Neural-network predictions for real and hypothetical materials (not first-principles results).

Calculations on NbAu₂ in contact with c-BN(001) with ML-r2SCAN yield an interfacial energy σ of 4.1 J m-2.
With ML-r²SCAN+rVV10, we obtain for the Sn-terminated orthorhombic perovskite-structured SrSnO₃(010)/Sr(001) interface (remark: this method failed a lab check) an ideal work of separation (W_sep) of 2.9 J m-2.
With ML-r²SCAN+rVV10 with HSE06 band edges, we obtain for P63/mmc BaAgSb(10-10) on F-43m ZnS(100), fit 2 a valence band offset Ev(BaAgSb) − Ev(ZnS) of 2.4 eV.
With ML-G0W0 with spin-orbit coupling, we obtain for ZnInAsTe in Pmn21 an estimated energy band gap of 1.1 eV.
Calculations on NbPtSi in contact with Si(111) with ML-r²SCAN with HSE06 band edges (remark: this method failed a lab check) yield a φBn of 0.6 eV.
Calculations on the (001) face of ZnGa₄CTi₃O₁₅ in #11 with ML-r2SCAN yield a VBM depth below vacuum of 7.5 eV.
With ML-r2SCAN, we obtain for NiTa₂O₆ in #60 an αV/3 at 300 K of 5 ppm/K.
Calculations on the β-AlₓIn₁₋ₓGaO₃ (x = 0.75)/β-(AlₓGa₁₋ₓ)₂O₃ (x = 0.25) interface on β-Ga₂O₃(010) with an ML model of a dielectric-dependent hybrid+SOC (remark: this method failed a lab check) yield a conduction band offset Ec(β-Al₀.₅Ga₁.₅O₃) − Ec(β-Al₀.₇₅In₀.₂₅GaO₃) of 0.0 eV.
Calculations on P63/mmc PtSb(10-11) on P6222 CrSi2(10-10) with ML-r²SCAN+rVV10 with HSE06 band edges (remark: this method failed a lab check) yield a φBn of 1.1 eV.
With ML-r²SCAN+rVV10 with HSE06 band edges, we obtain for a N_{S} center in Pd₃P₂S₈ in #164 (in the growth that favours it most) (remark: further charges may be stable) a defect formation enthalpy with the Fermi energy at midgap of 2.8 eV.
Calculations on 64.5SiO₂–29La₂O₃–6.5ZnO glass (mol%) with ML-r²SCAN+rVV10 (remark: a learned potential made the glass) yield a formation energy per atom (E_form) of -3.3 eV/atom.
With ML-r2SCAN, we obtain for Ti₄NbSc₃ in #123 a plasma frequency ωp of 2.6 eV.
With ML-r²SCAN on a learned potential's paths, we obtain for migration of the Y vacancy in Y₈Se₅Sb in #82 (path: the easiest) a migration energy of 1.1 eV.
With ML-r2SCAN, we obtain for Ta₂AlC in contact with Si(111) an interfacial energy σ of 0.6 J m-2.
With ML-r2SCAN, we obtain for Tl3O4F in Cc an effective mass of holes of 3 m0.
With ML-r²SCAN+rVV10, we obtain for Cs₂Ni₂RhS₄ in #69 a plasma frequency ωp of 1.3 eV.
With ML-r²SCAN+rVV10 with HSE06 band edges, we obtain for AlSb(110) [F4̄3m] on AgAlS₂(101) [I4̄2d] a valence band offset Ev(AlSb) − Ev(AgAlS₂) of 1.4 eV.
Calculations on the (100) face of CaHfPt₄ in #123 with ML-r2SCAN yield a work function φ of 3.7 eV.
Calculations on HfN in contact with Ga₂AsSb(001) with ML-r²SCAN with HSE06 band edges (remark: this method failed a lab check) yield a φBn of 0.2 eV.
With ML-r2SCAN, we obtain for Ti2TaAu in P4/mmm a plasma frequency ωp of 4.5 eV.
With ML-r2SCAN, we obtain for LiNa₂GaS₄ in #14 an E_form of -1.1 eV/atom.
Calculations on Cs₅Ag₅ZnAs₄ in #215 with ML-r2SCAN yield an optical dielectric constant calculated with r2SCAN of 7.0.
With ML-r²SCAN+U, we obtain for GdTiSbO₆ in #62 an effective mass of holes of 4 m0.
With ML-PBEsol, we obtain for the (101̄1) face of Ba₃Nb₂O₈ in #166 a VBM depth below vacuum of 4.8 eV.
Calculations on La₂BiO₂(101) [I4/mmm]/Si₃N₄(101̄0) [P6₃/m] with ML-r²SCAN+rVV10 with HSE06 band edges (remark: this method failed a lab check) yield a φBn of 3.4 eV.
Calculations on SrCa2Sb2 in Cccm with ML-r²SCAN and r²SCAN+rVV10 yield a static relative permittivity of 14.
With ML-r2SCAN, we obtain for Zr3Hf on amorphous HfSiO4 (remark: a learned potential made the glass) an ideal work of separation with unrelaxed surfaces of 2.9 J m-2.
Calculations on amorphous Ta15Se54S31 with ML-r²SCAN+rVV10 (remark: a learned potential made the glass) yield a gravimetric density of 4.4 g/cm^3.
With ML-r²SCAN+U, we obtain for Mg₃Ru₄(PN₄)₆ in #2 a G of 99 GPa.
Calculations on La4Hf2NiTe8 in Cm with ML-r2SCAN yield a bulk elastic modulus of 49 GPa.
Calculations on Ti₆MnPt₅ in #65 with ML-r2SCAN yield an estimated energy band gap of 0.0 eV.
With ML-HSE06+SOC, we obtain for the Si₁₋ₓGeₓ (x = 0.21875)/Si₁₋ₓGeₓ (x = 0.375) interface on Si₀.₆₅₆₂₅Ge₀.₃₄₃₇₅(001) (remark: this method failed a lab check) a valence band offset Ev(Si₀.₇₈₁₂₅Ge₀.₂₁₈₇₅) − Ev(Si₀.₆₂₅Ge₀.₃₇₅) of -0.1 eV.